Q: What does ML-r²SCAN give for InC in P-3m1?
A: The intrinsic resistivity at 300 K is 10 micro-ohm cm.

Task: estimate the ML-r²SCAN result for C$_{12}$H$_{11}$IN$_{2}$O in P$\bar{1}$ (remark: without LO-TO splitting).
Answer: highest phonon wavenumber at q = 0 (without LO–TO splitting) 3206 1/cm

Q: What does ML-r2SCAN+rVV10 give for ML BiOCl/Ru(11$\bar{2}$0)?
A: The work of separation without relaxation is 0.9 J/m^2.

Q: What does ML-HSE give for Mg$_{4}$ZnCuNi$_{4}$O$_{10}$ in P$\bar{1}$?
A: The optical dielectric constant is 4.1.

Task: estimate the ML-r2SCAN+rVV10 result for Rb$_{8}$O$_{2}$Cl$_{3}$ in C2/m.
Answer: shear modulus G 5 GPa

Task: estimate the ML-HSE result for Sn on P's site in MgSnP2 in I-42d (remark: further charges may be stable).
Answer: ε(0/-) − E$_{v}$ 1.2 eV

Task: estimate the ML-HSE result for NaOsOCl4 in C2/m.
Answer: estimated electronic band gap 1.3 eV

Q: What does ML-r2SCAN+rVV10 give for CuBa$_{8}$ in Fmmm?
A: The estimated electronic band gap is 0.0 eV.

Task: estimate the ML-r2SCAN+rVV10 result for CoAl(110) on top of BaO-ended cubic perovskite-type BaZrO$_{3}$(001) (remark: this method failed a lab check).
Answer: separation work 0.8 J/m^2

Task: estimate the ML-HSE result for MnFe3Te4 in Cm.
Answer: optical dielectric constant 7.9

Q: What does ML-r²SCAN give for an isolated Al solute atom in Pd?
A: The enthalpy of solution from the pure element is -2.7 eV.

Task: estimate the ML-r²SCAN result for Ac3InO6 in P21212 (remark: without LO-TO splitting).
Answer: highest phonon wavenumber at q = 0 (without LO–TO splitting) 578 1/cm